Machine-learning estimates, not calculations

* BeSiN2(100)/TlAgTe(101) stack: ML-predicted r2SCAN+rVV10 work of separation 1 J/m²
* Pd3Sn(111)/ThSe(100) stack: ML-predicted r2SCAN+rVV10 work of separation 2.2 J/m²
* YPd3(110)/ZrN(100) stack: ML-predicted r2SCAN+rVV10 work of separation 2.6 J/m²
* α-W(110)/Co2Si(101) stack: ML-predicted r2SCAN+rVV10 work of separation 5.5 J/m²
* K(111)/TaO2(100) stack: ML-predicted r2SCAN+rVV10 work of separation 1 J/m²
* KTaO3(100)/SiGe(110) stack: ML-predicted r2SCAN+rVV10 work of separation 0.7 J/m²
* Pm-3m VRh3(100) on Pbam Ru5Si3(010): ML-predicted r2SCAN+rVV10 work of separation 5.2 J/m²
* CoB(001)/NaErS2(10-14) stack: ML-predicted r2SCAN+rVV10 (remark: this method failed a lab check: work of separation) work of separation 1.3 J/m²